These calculated values have been blurred a little, so none is exact.

Note on Cu_i at the GaAs/Ge(001) heterointerface (0.78×10¹⁴ atoms/cm²) (remark: another sort of site lies lower): interfacial segregation energy relative to bulk GaAs with approximate DFT (r2SCAN) is about -0.3 eV.
Modelling diffusion of the N$_\text{P}$-V$_\text{P}$ complex in InP (indium phosphide) (1+ charge state) with approximate hybrid DFT (HSE06), one finds that the max. E$_{TS}$ over solute jumps is about 2.90 eV.
For the In vacancy neighboring a Zn-on-Ga antisite defect (V$_\text{In}$–Zn$_\text{Ga}$) in InGaZnO$_{4}$ (IGZO) (P2/m, ordered alloy) (remark: Zn_Ga–v_In can rearrange into a lower defect), the approximate hybrid DFT (HSE06) metastable (−3/−2) charge transition level below the CBM is 1.7 eV.
For Al on Ti's site next to F on O's site in anatase TiO2 (I41/amd), the approximate hybrid DFT (HSE06) pair binding energy (isolated defects minus complex) for neutral defects is about 3.34 eV.
